{"compound": "amorphous Ge5As12Se83", "method": "ML-r2SCAN with HSE06's shift", "remark": "a learned potential made the glass; this method failed a lab check", "predicted Eg (Tauc) [eV]": 1.55}
{"compound": "amorphous Al43Hf31Ga26 oxide", "method": "ML-r2SCAN with HSE06's shift", "remark": "a learned potential made the glass; this method failed a lab check", "predicted Eg (Tauc) [eV]": 5.25}
{"compound": "amorphous (HfO2)0.563(SiO2)0.287(La2O3)0.086(Lu2O3)0.063", "method": "ML-r2SCAN with HSE06's shift", "remark": "a learned potential made the glass; this method failed a lab check", "predicted Eg (Tauc) [eV]": 5.79}
{"compound": "amorphous Hf0.54Pb0.46O1.082N0.305", "method": "ML-r2SCAN with HSE06's shift", "remark": "a learned potential made the glass; this method failed a lab check", "predicted Eg (Tauc) [eV]": 2.90}
{"compound": "amorphous Sc23P20Te28Se29", "method": "ML-r2SCAN with HSE06's shift", "remark": "a learned potential made the glass; this method failed a lab check", "predicted Eg (Tauc) [eV]": 1.28}
{"compound": "amorphous (SiO2)0.81(SrO)0.14(BaO)0.05", "method": "ML-r2SCAN with HSE06's shift", "remark": "a learned potential made the glass; this method failed a lab check", "predicted Eg (Tauc) [eV]": 6.59}
{"compound": "amorphous Sr25Si43Te17Se15", "method": "ML-r2SCAN with HSE06's shift", "remark": "a learned potential made the glass; this method failed a lab check", "predicted Eg (Tauc) [eV]": 1.74}
{"compound": "amorphous As14Te61Se25", "method": "ML-r2SCAN with HSE06's shift", "remark": "a learned potential made the glass; this method failed a lab check", "predicted Eg (Tauc) [eV]": 0.67}
{"compound": "amorphous Lu9Si21Se70", "method": "ML-r2SCAN with HSE06's shift", "remark": "a learned potential made the glass; this method failed a lab check", "predicted Eg (Tauc) [eV]": 2.14}
{"compound": "amorphous B62Sc25Al13 oxide", "method": "ML-r2SCAN with HSE06's shift", "remark": "a learned potential made the glass; this method failed a lab check", "predicted Eg (Tauc) [eV]": 6.25}
{"compound": "amorphous (Ta2O5)0.455(Bi2O3)0.33(HfO2)0.214", "method": "ML-r2SCAN with HSE06's shift", "remark": "a learned potential made the glass; this method failed a lab check", "predicted Eg (Tauc) [eV]": 4.13}
{"compound": "amorphous Hf44Al40Zr16 oxide", "method": "ML-r2SCAN with HSE06's shift", "remark": "a learned potential made the glass; this method failed a lab check", "predicted Eg (Tauc) [eV]": 5.50}
{"compound": "amorphous Sr0.72B0.28O0.858N0.188", "method": "ML-r2SCAN with HSE06's shift", "remark": "a learned potential made the glass; this method failed a lab check", "predicted Eg (Tauc) [eV]": 3.62}
{"compound": "amorphous Ge17Se32S51", "method": "ML-r2SCAN with HSE06's shift", "remark": "a learned potential made the glass; this method failed a lab check", "predicted Eg (Tauc) [eV]": 2.06}
{"compound": "amorphous (SiO2)0.5(GeO2)0.4(CaO)0.1", "method": "ML-r2SCAN with HSE06's shift", "remark": "a learned potential made the glass; this method failed a lab check", "predicted Eg (Tauc) [eV]": 5.42}
{"compound": "amorphous Si0.51Mg0.49O0.787N0.482", "method": "ML-r2SCAN with HSE06's shift", "remark": "a learned potential made the glass; this method failed a lab check", "predicted Eg (Tauc) [eV]": 4.83}
{"compound": "amorphous Hf0.76Si0.14B0.1O1.78N0.114", "method": "ML-r2SCAN with HSE06's shift", "remark": "a learned potential made the glass; this method failed a lab check", "predicted Eg (Tauc) [eV]": 4.92}
{"compound": "amorphous (SnO2)0.477(SiO2)0.301(HfO2)0.187(Ga2O3)0.036", "method": "ML-r2SCAN with HSE06's shift", "remark": "a learned potential made the glass; this method failed a lab check", "predicted Eg (Tauc) [eV]": 3.57}
{"compound": "amorphous Ge14Te55S31", "method": "ML-r2SCAN with HSE06's shift", "remark": "a learned potential made the glass; this method failed a lab check", "predicted Eg (Tauc) [eV]": 0.77}
{"compound": "amorphous Zr83Y17 oxynitride with 34% N", "method": "ML-r2SCAN with HSE06's shift", "remark": "a learned potential made the glass; this method failed a lab check", "predicted Eg (Tauc) [eV]": 3.30}
{"compound": "amorphous (Nb2O5)0.86(La2O3)0.14", "method": "ML-r2SCAN with HSE06's shift", "remark": "a learned potential made the glass; this method failed a lab check", "predicted Eg (Tauc) [eV]": 4.24}
{"compound": "amorphous Te42Se58", "method": "ML-r2SCAN with HSE06's shift", "remark": "a learned potential made the glass; this method failed a lab check", "predicted Eg (Tauc) [eV]": 0.81}
{"compound": "amorphous Ge10Te55S35", "method": "ML-r2SCAN with HSE06's shift", "remark": "a learned potential made the glass; this method failed a lab check", "predicted Eg (Tauc) [eV]": 0.74}
{"compound": "amorphous (Sc2O3)0.562(BaO)0.438", "method": "ML-r2SCAN with HSE06's shift", "remark": "a learned potential made the glass; this method failed a lab check", "predicted Eg (Tauc) [eV]": 5.12}
{"compound": "amorphous Ga38Te39Se23", "method": "ML-r2SCAN with HSE06's shift", "remark": "a learned potential made the glass; this method failed a lab check", "predicted Eg (Tauc) [eV]": 1.13}
{"compound": "amorphous Ge11Ag36In6S47", "method": "ML-r2SCAN with HSE06's shift", "remark": "a learned potential made the glass; this method failed a lab check", "predicted Eg (Tauc) [eV]": 1.33}
{"compound": "amorphous Zr41Ta39Hf20 oxide", "method": "ML-r2SCAN with HSE06's shift", "remark": "a learned potential made the glass; this method failed a lab check", "predicted Eg (Tauc) [eV]": 4.84}
{"compound": "amorphous As17Te22Se61", "method": "ML-r2SCAN with HSE06's shift", "remark": "a learned potential made the glass; this method failed a lab check", "predicted Eg (Tauc) [eV]": 1.06}
{"compound": "amorphous Si71Ga21Y8 oxynitride with 44% N", "method": "ML-r2SCAN with HSE06's shift", "remark": "a learned potential made the glass; this method failed a lab check", "predicted Eg (Tauc) [eV]": 4.58}
{"compound": "amorphous (HfO2)0.787(Al2O3)0.093(TiO2)0.12", "method": "ML-r2SCAN with HSE06's shift", "remark": "a learned potential made the glass; this method failed a lab check", "predicted Eg (Tauc) [eV]": 4.35}
{"compound": "amorphous Ge42Sb29Te29", "method": "ML-r2SCAN with HSE06's shift", "remark": "a learned potential made the glass; this method failed a lab check", "predicted Eg (Tauc) [eV]": 0.27}
{"compound": "amorphous Ge4Si3Te46S47", "method": "ML-r2SCAN with HSE06's shift", "remark": "a learned potential made the glass; this method failed a lab check", "predicted Eg (Tauc) [eV]": 0.77}